# Values estimated by a neural network for possibly hypothetical materials

When monoclinic K2ZrAs4PdSe10 in C2, No. 5 is calculated with ML-r2SCAN+rVV10, the incompressibility is 21.0 GPa.